At the ML-r²SCAN level, Mg5NbRh6 (space group Cmmm) shows a bulk modulus K of 142 GPa.
According to ML-r2SCAN+rVV10, the (111) surface of CdSiAsP (space group Pc) has a specific surface energy of 0.86 J m⁻².
At the ML-r²SCAN level, Rb2HfO3 (space group Pnma) shows a G-modulus of 20.8 GPa.
According to ML-r2SCAN+rVV10, RbFeUSe3 (space group Cmcm) has a plasma frequency ωp of 1.41 eV.